1. a-Zr–Al–O (22.7 at.% Zr, 12.8 at.% Al and 64.5 at.% O): ML-r²SCAN+rVV10 (remark: a learned potential made the glass) formation energy -3.52 eV/atom
2. a-Hf–Sc–Ta–Sr–O (15 at.% Hf, 9.4 at.% Sc, 7 at.% Ta, 3.5 at.% Sr and 65.1 at.% O): ML-r²SCAN+rVV10 (remark: a learned potential made the glass) formation energy -3.59 eV/atom
3. a-AlTaBP (atomic ratio Al:Ta:B:P = 10:6:76:8): ML-r2SCAN (remark: a learned potential made the glass) formation energy -0.04 eV/atom
4. amorphous Hf53C40Zr7 oxide: ML-r²SCAN+rVV10 (remark: a learned potential made the glass) formation energy -3.15 eV/atom
5. a-Ge–Al–Sn–O (24.8 at.% Ge, 6.9 at.% Al, 2.8 at.% Sn and 65.5 at.% O): ML-r²SCAN+rVV10 (remark: a learned potential made the glass) formation energy -1.96 eV/atom
6. a-Hf–Ti–Zr–O (29.3 at.% Hf, 2.3 at.% Ti, 1.7 at.% Zr and 66.7 at.% O): ML-r²SCAN+rVV10 (remark: a learned potential made the glass) formation energy -3.70 eV/atom
7. amorphous Si66C34 at 2.402 g/cm³: ML-r²SCAN+rVV10 (remark: a learned potential made the glass) formation energy 0.29 eV/atom
8. amorphous Ba51H49 at 1.688 g/cm³: ML-r²SCAN+rVV10 (remark: a learned potential made the glass) formation energy -0.65 eV/atom
9. amorphous CaSiP alloy (atomic ratio Ca:Si:P = 78:13:9): ML-r2SCAN (remark: a learned potential made the glass) formation energy -0.28 eV/atom
10. a-Al–Ta–Hf–O (22.7 at.% Al, 6.8 at.% Ta, 6.5 at.% Hf and 64 at.% O): ML-r²SCAN+rVV10 (remark: a learned potential made the glass) formation energy -3.27 eV/atom
11. a-Sr–Ba–O (39 at.% Sr, 11 at.% Ba and 50 at.% O): ML-r²SCAN+rVV10 (remark: a learned potential made the glass) formation energy -2.78 eV/atom
12. a-ScN (atomic ratio Sc:N = 87:13): ML-r2SCAN (remark: a learned potential made the glass) formation energy -0.39 eV/atom
13. a-Si–Hf–Mg–O (26.7 at.% Si, 4.8 at.% Hf, 2.7 at.% Mg and 65.8 at.% O): ML-r²SCAN+rVV10 (remark: a learned potential made the glass) formation energy -3.05 eV/atom
14. amorphous Ge39Sb20Te36Se5: ML-r²SCAN+rVV10 (remark: a learned potential made the glass) formation energy 0.07 eV/atom
15. a-Hf–Sc–O–N (25.6 at.% Hf, 11 at.% Sc, 55.2 at.% O and 8.3 at.% N): ML-r²SCAN+rVV10 (remark: a learned potential made the glass) formation energy -3.48 eV/atom
16. a-La–Hf–Si–O (22.6 at.% La, 12.6 at.% Hf, 1.9 at.% Si and 62.9 at.% O): ML-r²SCAN+rVV10 (remark: a learned potential made the glass) formation energy -3.72 eV/atom
17. a-Si–Al–P–O (21.5 at.% Si, 6.7 at.% Al, 5.4 at.% P and 66.4 at.% O): ML-r²SCAN+rVV10 (remark: a learned potential made the glass) formation energy -2.89 eV/atom
18. amorphous Ge38As38Se24: ML-r²SCAN+rVV10 (remark: a learned potential made the glass) formation energy 0.01 eV/atom
19. amorphous Si49Sr33Lu9La9 oxide: ML-r²SCAN+rVV10 (remark: a learned potential made the glass) formation energy -3.30 eV/atom
20. amorphous Hf64Zr26La10 oxide: ML-r²SCAN+rVV10 (remark: a learned potential made the glass) formation energy -3.73 eV/atom
21. amorphous Zn64Ga20Ge16 oxide: ML-r²SCAN+rVV10 (remark: a learned potential made the glass) formation energy -1.70 eV/atom
22. amorphous Ge55Ba39Zn6 oxide: ML-r²SCAN+rVV10 (remark: a learned potential made the glass) formation energy -2.31 eV/atom
23. a-SiB:H (48 at.% Si, 11 at.% B and 41 at.% H, mass density 2.046 g cm⁻³): ML-r²SCAN+rVV10 (remark: a learned potential made the glass) formation energy 0.19 eV/atom
24. amorphous Bi22Sn7Te71: ML-r²SCAN+rVV10 (remark: a learned potential made the glass) formation energy -0.05 eV/atom
25. a-Si–B–O–N (32.4 at.% Si, 4 at.% B, 48.9 at.% O and 14.6 at.% N): ML-r²SCAN+rVV10 (remark: a learned potential made the glass) formation energy -2.40 eV/atom
26. amorphous Hf66Nb34 oxide: ML-r²SCAN+rVV10 (remark: a learned potential made the glass) formation energy -3.41 eV/atom
27. a-Sn–Zn–In–O (17.3 at.% Sn, 13.8 at.% Zn, 8.3 at.% In and 60.7 at.% O): ML-r²SCAN+rVV10 (remark: a learned potential made the glass) formation energy -1.71 eV/atom
28. amorphous InGaGeSi alloy (atomic ratio In:Ga:Ge:Si = 75:14:6:5): ML-r²SCAN+rVV10 (remark: a learned potential made the glass) formation energy 0.07 eV/atom
29. a-GeSiSe (atomic ratio Ge:Si:Se = 44:17:39): ML-r²SCAN+rVV10 (remark: a learned potential made the glass) formation energy -0.08 eV/atom
30. melt-quenched amorphous As₀.₄₁Te₀.₃₄Se₀.₀₈S₀.₁₇: ML-r²SCAN+rVV10 (remark: a learned potential made the glass) formation energy 0.05 eV/atom
31. a-Ba–Si–Ta–O (18.7 at.% Ba, 11.5 at.% Si, 8 at.% Ta and 61.8 at.% O): ML-r²SCAN+rVV10 (remark: a learned potential made the glass) formation energy -3.21 eV/atom
32. amorphous Zr95Mo5 oxynitride with 65% N: ML-r²SCAN+rVV10 (remark: a learned potential made the glass) formation energy -2.30 eV/atom